Calculated results with some random noise added

formula; space group; system; functional; remark; result
orthorhombic hafnium dioxide; No. 29; yttrium–lanthanum defect pair (Y_Hf–La_Hf); approximate HSE; "the host may rearrange around La_Hf–Y_Hf(+2); the host may rearrange around La_Hf–Y_Hf(+1)"; (2+/1+) charge transition level above the VBM 0.31 eV
diamond cubic Si; Fd-3m; Ge on Si's site next to interstitial Cu; approximate HSE; -; (1+/0) charge transition level above the VBM 1.42 eV
wurtzite GaN; P63mc; interstitial F; approximate HSE; F_i can rearrange into a lower defect; (1+/1-) charge transition level above the VBM 0.87 eV
beta-Ga2O3; C2/m; F on O's site next to Ge on Ga's site; approximate HSE; -; (2+/0) charge transition level above the VBM 3.77 eV
monoclinic ordered Hf0.5Zr0.5O2; No. 7; hydrogen–lanthanum defect pair (H_i–La_Hf), ordered alloy; approximate HSE; the host may rearrange around La_Hf–H_i(+2); (2+/1+) charge transition level above the VBM -0.19 eV
aluminum nitride; -; nitrogen–hydrogen defect pair (N_i–H_i); approximate HSE; -; (0/2-) charge transition level above the VBM 4.66 eV
fluorite calcium fluoride; -; vacancy–yttrium defect pair (V_Ca–Y_Ca); approximate HSE; "the host may rearrange around Y_Ca–v_Ca(-3); at or just beyond a band edge in HSE06"; (1-/3-) charge transition level above the VBM 9.73 eV
alpha-Al2O3; R-3c; Ca on Al's site next to Ge on Al's site; approximate HSE; some electrons of Ca_Al–Ge_Al(-3) may be the host's own; (2-/3-) charge transition level above the VBM 7.78 eV
4H-silicon carbide; -; oxygen–phosphorus defect pair (O_i–P_C); approximate HSE; P_C–O_i(+1) is lower with its parts further apart; (1+/1-) charge transition level above the VBM 1.62 eV
rhombohedral perovskite lanthanum aluminum oxide; -; nitrogen–fluorine defect pair (N_O–F_O); approximate HSE; "the host may rearrange around F_O–N_O(+3); the host may rearrange around F_O–N_O(+2)"; (3+/2+) charge transition level above the VBM 0.99 eV
cubic yttrium(III) oxide; No. 206; oxygen divacancy (V_O–V_O); approximate HSE; -; (0/1-) charge transition level above the VBM 5.39 eV
A-type lanthanum(III) oxide; -; vacancy–nitrogen defect pair (V_O–N_O); approximate HSE; a level of N_O–v_O may be missing; (2+/1+) charge transition level above the VBM 1.94 eV
low quartz (silicon dioxide); -; germanium–boron defect pair (Ge_Si–B_Si); approximate HSE; "the host may rearrange around B_Si–Ge_Si(-3); some electrons of B_Si–Ge_Si(-3) may be the host's own; B_Si–Ge_Si(-3) may not be converged"; (1-/3-) charge transition level above the VBM 6.8 eV
cubic indium sesquioxide; -; zinc–zinc defect pair (Zn_In–Zn_In); approximate HSE; "the host may rearrange around Zn_In–Zn_In(+2); the host may rearrange around Zn_In–Zn_In(+1)"; (2+/1+) charge transition level above the VBM 0.07 eV
β-Si3N4; P63/m; interstitial H next to interstitial O; approximate HSE; the host may rearrange around H_i–O_i(-1); (1-/3-) charge transition level above the VBM 4.81 eV
hafnon (hafnium orthosilicate); -; vacancy–boron defect pair (V_O–B_Si); approximate HSE; -; (1+/0) charge transition level above the VBM 4.45 eV